Surrogate-model predictions

TiSi(001) grown on NbB2(0001) by ML-estimated r²SCAN+rVV10 → work of interfacial separation 4.22 J/m²